Machine-learning estimates.

Calculations on Zn–Si–O–N glass (30.4 at.% Zn, 13.6 at.% Si, 52.6 at.% O and 3.4 at.% N) with ML-r2SCAN+rVV10 (remark: a learned potential made the glass) yield a formation energy per atom of -2.03 eV/atom.
Calculations on ScPt3 on Si(111) with ML-r²SCAN yield an interface energy of -0.14 J/m².